Surrogate-model predictions

According to ML-r2SCAN+rVV10, I41/amd Sn(100) on Pnma CaZrO3(001) (remark: this method failed a lab check: work of separation) has an ideal work of separation of 0.68 J/m².
According to ML-r2SCAN+rVV10, rock-salt NdTe (100) on a tetragonal NbAs (001) substrate has an ideal work of separation of 2.17 J/m².
According to ML-r2SCAN+rVV10, P-3m1 CaMg2Sb2(0001) on Fm-3m AgBr(100) has an ideal work of separation of 0.92 J/m².
According to ML-r2SCAN+rVV10, fcc Cu (110) on an orthorhombic ScAlO3 (001) substrate (remark: this method failed a lab check: work of separation) has an ideal work of separation of 1.31 J/m².
According to ML-r2SCAN+rVV10, La (001)/B2O3 (01−11) (remark: this method failed a lab check: a work of adhesion's change between two substrates) has an ideal work of separation of 0.86 J/m².
According to ML-r2SCAN+rVV10, Pnma Pt2Ge3(100) on I41/amd MoB(001) has an ideal work of separation of 2.87 J/m².
At the ML-r2SCAN+rVV10 level, Re (0001)/Ti-ended Ti3AlC2 (0001) (remark: this method has passed no lab check, and failed one on pairs that react) shows an ideal work of separation of 5.17 J/m².
At the ML-r2SCAN+rVV10 level, fcc Pt (100) on a cubic LaN (100) substrate (remark: this method failed a lab check: work of separation) shows an ideal work of separation of 2.66 J/m².
At the ML-r2SCAN+rVV10 level, Cmc21 Ge2ON2(110) on P63mc GaN(10-10) shows an ideal work of separation of 2.58 J/m².
According to ML-r2SCAN+rVV10, defect chalcopyrite ZnAl2Se4 (100) on a trigonal Cs2PtC2 (10-10) substrate has an ideal work of separation of 0.31 J/m².
At the ML-r2SCAN+rVV10 level, orthorhombic Ti6Ge5 (010) on a tetragonal TiAl (001) substrate shows an ideal work of separation of 4.1 J/m².
According to ML-r2SCAN+rVV10, hexagonal ZrNi3 (0001) on a cubic C (111) substrate (remark: this method failed a lab check: work of separation) has an ideal work of separation of 4.99 J/m².